Machine-learning estimates, not calculations

| crystal | space group | case | method | result |
|---|---|---|---|---|
| baddeleyite-type HfO2 | - | As incorporated on the Hf sublattice complexed with Ta incorporated on the Hf sublattice | ML-predicted hybrid DFT (HSE06) | association energy (positive = bound) for As_{Hf}³⁻ + Ta_{Hf}⁻ -> (As_{Hf}–Ta_{Hf})⁴⁻ -0.11 eV |
| 4H-SiC | P63mc | Al on Si's site next to interstitial F | estimated hybrid DFT (HSE06) | association energy (positive = bound) for Al_{Si}⁻ + F_{i}⁺ -> (Al_{Si}–F_{i})⁰ 1.04 eV |